Estimated by a model fitted to DFT

According to surrogate HSE06 hybrid DFT, a pair made of the O self-interstitial and a missing Ga atom in monoclinic gallia has a pair binding energy (energy released on pairing) for Fermi level at the host's own trapped hole's level of 1.7 eV.